compound	symmetry	theory	intraband plasma frequency [eV]
La₄Au₃Ga	I4/mmm, No. 139	ML-r2SCAN	3.66
Dy2Ta3Pd4	Cmce	ML-r2SCAN	2.65